ML estimates for known or invented materials (not simulated directly)

We ran ML-r²SCAN on ScRh in contact with Ga₂AsSb(001) and found that its interface energy E_int is 0.45 J m⁻². When Ni₆Pd₃WAu₈ (space group C2/m) is calculated with ML-r²SCAN, the G-modulus is 45.9 GPa. We ran ML-HSE on Sr2Bi2O5 (space group Pnma) and found that its predicted band gap Eg is 3.32 eV. When Cu2Ga (space group P-62c) is calculated with ML-GGA-PBEsol, the resistivity ρ at 300 K is 7.2 μΩ cm. We ran ML-r²SCAN+rVV10 on C₄H₂N₂O₂ZnAg₂ (space group P2₁/c) and found that its hole effective mass mp* is 2.58 m_e. When a (221)-oriented surface of TaW₂ (space group Cmcm) is calculated with ML-r²SCAN, the surface energy σ is 3.36 J m⁻². We ran ML-r²SCAN with HSE06 band edges on a Sc interstitial in scandium orthovanadate (ScVO₄) (space group Pnc2) (under the most favorable growth conditions for the defect) (remark: further charges may be stable) and found that its energy of defect formation with the Fermi level at the gap centre is 0.37 eV. When B₄H₅MgO₂ (space group C2/c) is calculated with ML-r²SCAN+rVV10, the hole effective mass mp* is 4.0 m_e.